To the reader: each result here is what a machine-learned model estimates the named functional would give, not a calculation or measurement. Some random noise has been added.

Method: ML-estimated HSE; property: binding energy (positive if they attract) (between neutral defects); structure: Ge on Cu's site next to Te on O's site in Cu2O (Pn-3m); value: about -0.30 eV.
When the Li_i defect at the SiGe(100) face beneath a layer of CaGe (remark: an idealized interface) is treated with ML-estimated r²SCAN, the interface segregation energy (referenced to the dopant inside the semiconductor, negative if the best interface site attracts it) is about -0.45 eV.
ML-estimated r²SCAN predicts the energy of segregation (dopant at the optimal interface site minus dopant in the semiconductor) for the N_i defect where CoAl meets Si(100) (remark: an idealized interface) to be about -3.19 eV.
With exchange and correlation described by ML-estimated r²SCAN, the interface segregation energy for the Hf_i defect sitting between the Pd$_2$Ge film and the Ge(111) surface (remark: an idealized interface) is -3.47 eV.
ML-estimated r2SCAN+rVV10 predicts the relaxed separation energy per unit area for a film of Al$_3$Sc(111) on SiO$_2$(001) (α-cristobalite structure) with 13.2 atoms/nm² of F at the interface (remark: this method failed a lab check: a work of adhesion's change between two substrates) to be 1.7 J/m2.
Checked the ML-estimated HSE E_bind (energy cost of separating the pair) for neutral defects for Re on Ge's site next to interstitial Hf in diamond-cubic Ge (Fd-3m) and got about 2.06 eV.
The ML-estimated r²SCAN value of the work of separation for a layer of Pb(001) on a substrate of Mo$_2$C(111) (ζ-Fe2N type) with B at a dose of 4.1e14 cm^-2 sandwiched between them (remark: not checked against measurements) is 1.4 J/m2.
The ML-estimated r2SCAN+rVV10 prediction for the relaxed separation work (lower of the values for leaving the impurity on the film or on the substrate) of Cr(110) on VC(110) (rock salt type) with F at a dose of 1.1e15 cm^-2 trapped beneath the film (remark: this method has passed no lab check, and failed one on pairs that react) is 1.59 J/m2.
In ML-estimated HSE, the E_bind (positive if bound) for neutral pair from neutral constituents associated with a sulfur–rhenium defect pair (Sᵢ–Re_Ga) in zinc-blende gallium monophosphide (F4̄3m, No. 216) is 1.0 eV.
Within the ML-estimated HSE approximation, the E_b for neutral defects (positive = bound) for the (Co(i) + Au(Si)) complex in diamond cubic Si takes the value about 1.1 eV.
The predicted binding energy E_b (neutral pair from neutral constituents, > 0 is attractive) for the Pd(i)-Nb(Ge) complex in α-germanium, using ML-estimated HSE, is 1.0 eV.
For reference, the ML-estimated HSE pairing energy (neutral pair from neutral constituents, isolated defects minus complex) for a pair made of a Li interstitial and a Ti interstitial in 2H-tungsten diselenide is 0.7 eV.
The ML-estimated r2SCAN+rVV10 value of the relaxed work of separation (cost per unit area of detaching the film, with the impurity on the more favourable face) for a film of V(110) on YOF(0001) (rhombohedral oxyfluoride type) with Si at a dose of 2.0e14 cm^-2 at the interface (remark: this method failed a lab check: a work of adhesion's change between two substrates) is 0.78 J/m2.
For the interfacial segregation energy (energy at the preferred interface site, taking the semiconductor interior as zero) of an interstitial Ta atom at the interface of Ta$_2$B on Si(100) (remark: an idealized interface), ML-estimated r²SCAN yields -2.3 eV.
The ML-estimated r²SCAN result for the dopant segregation energy (best interface site relative to the semiconductor interior, negative if the interface is preferred) of an extra Na atom between lattice sites at the interface that Si(110) forms with Cd (remark: an idealized interface) is -1.8 eV.
The ML-estimated r2SCAN+rVV10 value of the relaxed work of separation for the Cd(0001)/Al-ended AlB$_2$(0001) (aluminium diboride type) boundary decorated with S at 12.9 atoms per nm² (remark: this method has passed no lab check, and failed one on pairs that react) is about 0.6 J/m2.
